A fitted model's guesses for possibly hypothetical materials.

[ML-r2SCAN] PrNi5Sn (space group P63/mmc), (10-12) surface: surface energy = 1.6 J/m²
[ML-r2SCAN] CrFe in contact with Al2O3 (remark: a learned potential made the glass): unrelaxed work of separation = 2.4 J/m²
[ML-r2SCAN+rVV10 on a learned potential's paths] CaLiTbTe3 (space group Cmcm, no. 63), interstitial lithium diffusion, ion charge: 1, path: the easiest: migration barrier = 0.5 eV
[ML-r2SCAN] LaPtSn (space group Pnma, no. 62), (130) face: surface energy = 1.0 J/m²
[ML-r2SCAN+rVV10] ordered Mg0.75Cd0.25S (space group Pm-3m, no. 221): shear modulus = 53 GPa
[ML-r2SCAN+rVV10] AuSn(10-10) on RbBr(110) (remark: this method failed a lab check): work of separation = 0.3 J/m²
[ML-r2SCAN] Pd5RhSc2 (space group Pbam, no. 55): predicted band gap = 0.0 eV
[ML-r2SCAN] Hf3Li2P7Pd9 (space group P-6, no. 174), (10-10) face: surface energy = 1.1 J/m²